Estimated by a model fitted to DFT

With ML-HSE06, we obtain for interstitial Li beside F substituting for O in polar orthorhombic HfO2 a defect-pair binding energy for F_O(-1) + Li_i(-2) + e⁻ → F_O–Li_i(-4) of 1.03 eV.